sodium fluoride (100) (Fm3̄m)/potassium tetrachloroplatinate (001) (P4/mmm) by ML-r2SCAN+rVV10 with HSE06 band edges → conduction band offset of NaF with respect to K₂PtCl₄ 2.75 eV
P63mc ZnS(10-10) [4H polytype] on P63/mmc MoSe2(0001) by ML-r2SCAN+rVV10 with HSE06 band edges → conduction band offset of ZnS with respect to MoSe₂ 0.86 eV
barium orthotitanate (001) (P2₁/c)/nickel oxide (100) (Fm3̄m) by ML-r2SCAN+rVV10 with HSE06 band edges → conduction band offset of Ba₂TiO₄ with respect to NiO 0.21 eV
F-43m ScNiBi(110) on P63/mmc MoTe2(0001) by ML-r2SCAN+rVV10 with HSE06 band edges → conduction band offset of ScNiBi with respect to MoTe₂ 0.01 eV
InGaAs₂(100) (P4̄m2) [zincblende (110)]/boron nitride (0001) (P6₃/mmc) by ML-r2SCAN+rVV10 with HSE06 band edges → conduction band offset of InGaAs₂ with respect to BN -3.17 eV
KTbS₂(0001) (R3̄m)/molybdenum diselenide (0001) (P6₃/mmc), lattice match 2 by ML-r2SCAN+rVV10 with HSE06 band edges (remark: 4f levels left out) → conduction band offset of KTbS₂ with respect to MoSe₂ 2.60 eV
I4/mmm Ba2ZnN2(001) on I-42d ZnSnSb2(100) by ML-r2SCAN+rVV10 with HSE06 band edges → conduction band offset of Ba₂ZnN₂ with respect to ZnSnSb₂ 0.40 eV
P-4m2 InGaSb2(100) [zincblende (110)] on P-3m1 ThCu2P2(0001) by ML-r2SCAN+rVV10 with HSE06 band edges → conduction band offset of InGaSb₂ with respect to ThCu₂P₂ -0.13 eV
magnesium silicide (110) (Fm3̄m)/germanium dioxide (100) (P4₂/mnm) by ML-r2SCAN+rVV10 with HSE06 band edges → conduction band offset of Mg₂Si with respect to GeO₂ 0.38 eV
lithium niobate (112̄0) (R3c)/gadolinium tantalate (010) (P2/c) by ML-r2SCAN+rVV10 with HSE06 band edges (remark: 4f levels left out) → conduction band offset of LiNbO₃ with respect to GdTaO₄ -0.79 eV
indium monoselenide (0001) (P6̄m2)/gallium antimonide (111)A (F4̄3m) by ML-r2SCAN+rVV10 with HSE06 band edges → conduction band offset of InSe with respect to GaSb -0.82 eV
zirconium germanate (001) (I4₁/a)/strontium titanate (110) (Pm3̄m) by ML-r2SCAN+rVV10 with HSE06 band edges → conduction band offset of ZrGeO₄ with respect to SrTiO₃ 1.82 eV
strontium pyrotantalate (010) (Cmcm)/GST124(0001) (R3̄m) by ML-r2SCAN+rVV10 with HSE06 band edges → conduction band offset of Sr₂Ta₂O₇ with respect to GeSb₂Te₄ 1.37 eV
lead iodide (0001) (P6₃mc)/NaErS₂(101̄4) (R3̄m), lattice match 3 by ML-r2SCAN+rVV10 with HSE06 band edges (remark: 4f levels left out) → conduction band offset of PbI₂ with respect to NaErS₂ -1.87 eV
P4mm PbTiO3(210) on P42/mnm ZnF2(110) by ML-r2SCAN+rVV10 with HSE06 band edges → conduction band offset of PbTiO₃ with respect to ZnF₂ -0.34 eV
boron nitride (0001) (P6₃/mmc)/iron diphosphide (001) (Pnnm) by ML-r2SCAN+rVV10 with HSE06 band edges → conduction band offset of BN with respect to FeP₂ 2.63 eV